Estimates for ideal, clean interfaces

BiOI(001) (P4/nmm) covered by MgAl2O4(100) (Fd-3m)
functional: estimated r2SCAN+rVV10
W_sep: 0.35 J/m2

IrGe(011) (Pnma) covered by NbN(10-10) (P-6m2)
functional: estimated r2SCAN+rVV10
W_sep: 1.14 J/m2

Mo3Ga(100) (Pm-3n) covered by TaS3(10-1) (P2_1/m)
functional: estimated r2SCAN+rVV10
W_sep: 2.03 J/m2

K(110) coating on YOF(0001)
functional: estimated r2SCAN+rVV10
remark: this method failed a lab check: a work of adhesion's change between two substrates
W_sep: 0.42 J/m2